ML-r2SCAN+rVV10 gives tetragonal CuIn2PSe2 (I-4m2) a highest zone-centre LO frequency of 329 1/cm.

ML-r2SCAN+rVV10 predicts that tetragonal Rb2CdBr2Cl2 (I4/mmm) has a highest zone-centre LO frequency of 266 1/cm.

ML-r2SCAN meta-GGA predicts that orthorhombic Sr10Zn10Te3Se2S5O10 (Cmc2_1) has a highest zone-centre LO frequency of 593 1/cm.

ML-r2SCAN meta-GGA predicts that orthorhombic RaCuTe2O7 (Ama2) has a highest zone-centre LO frequency of 769 1/cm.

ML-r2SCAN meta-GGA predicts that cubic ZnSc2O4 (Fd-3m) has a highest zone-centre LO frequency of 673 1/cm.

ML-r2SCAN meta-GGA predicts that monoclinic Na3Co(HPO4)(PO4)(OH) (C2/m) has a highest zone-centre LO frequency of 3321 1/cm.

ML-r2SCAN meta-GGA gives tetragonal LiMgAs (I-4m2) a highest zone-centre LO frequency of 379 1/cm.

ML-r2SCAN+rVV10 predicts that triclinic Ca3Ga2As4 (P1) has a highest zone-centre LO frequency of 288 1/cm.

ML-r2SCAN meta-GGA predicts that trigonal SrMgZnF6 (P-31c) has a highest zone-centre LO frequency of 534 1/cm.

ML-r2SCAN+rVV10 gives CaSeS2 (P-421m) a highest zone-centre LO frequency of 387 1/cm.

ML-r2SCAN meta-GGA gives orthorhombic Ra3AgF7 (Cmcm) a highest zone-centre LO frequency of 387 1/cm.

ML-r2SCAN+U+rVV10 gives rhombohedral nickelous chloride (R-3m) a highest zone-centre LO frequency of 303 1/cm.